README: all listed values are machine-learned estimates of what the stated method would give and should not be cited as calculations or measurements. Some random noise has been added.

At the ML-estimated HSE06 level, the pairwise binding energy for the nearest-neighbour configuration of cadmium substituting for W and titanium at a site normally held by W in WSe2 monolayer (remark: all defects neutral) is 1.29 eV.
The value we adopt for the ML-estimated HSE06 pairing energy (neutral defects, > 0 is attractive) of Ge substituting for Ti adjacent to a Hf interstitial defect (Ge<sub>Ti</sub>–Hf<sub>i</sub>) in rutile titania (P4<sub>2</sub>/mnm) is about 0.2 eV.
At the ML-estimated HSE06 level, the binding energy (positive if they attract) (between neutral defects) for interstitial Mo next to interstitial Zr in anatase TiO2 (I41/amd) is 0.0 eV.
Entry for a pair made of a substitutional Ta impurity and a substitutional Pd impurity in elemental silicon (Si): ML-estimated HSE06 binding energy (positive if they attract) (between neutral defects) = about 2.2 eV.
The ML-estimated r²SCAN+rVV10 prediction for the work of separation after relaxation of an interface holding oxygen at 9.0 atoms per nm² between Ir(001) and baddeleyite-type ZrO2(-111) (remark: this method failed a lab check: a work of adhesion's change between two substrates) is about 1.22 J/m^2.
Modelling the Mo_i defect at the interface that Si(110) forms with Mg (remark: an idealized interface) with ML-estimated r2SCAN, one finds that the segregation energy (minimum dopant energy over interface sites minus its energy within the semiconductor) is -1.2 eV.
Our ML-estimated HSE06 estimate of the binding energy (positive if they attract) (between neutral defects) for the F–Co complex (Fᵢ–Co_W) in 2H-WSe₂ is 0.8 eV.
If ML-estimated r2SCAN is used for the Zn/SiGe(001) interface with an extra chromium atom between lattice sites (remark: an idealized interface), the resulting segregation energy per dopant atom is about -1.1 eV.
The ML-estimated r2SCAN result for the work of separation (relaxed, with the impurity staying on whichever surface gives the lower energy) of the CoAl(110)/MgO(001) interface after the addition of 11.4 atoms/nm² of chlorine (remark: not checked against measurements) is 0.4 J/m^2.
When the ZrSi2/Ge(001) heterointerface hosting sodium at an interstitial site (remark: an idealized interface) is treated with ML-estimated r2SCAN, the interfacial segregation energy (energy at the preferred interface site, taking the semiconductor interior as zero) is -1.3 eV.
Result for the Bi_Ca-C_F complex in fluorite calcium difluoride, ML-estimated HSE06 level, binding energy (positive if they attract) (between neutral defects): 3.2 eV.
The ML-estimated r²SCAN+rVV10 relaxed film-substrate work of separation for a layer of Au(111) on a substrate of MgWO4(010) with 10.9 carbon atoms per square nanometre sandwiched between them (remark: this method failed a lab check: a work of adhesion's change between two substrates) is about 0.5 J/m^2.
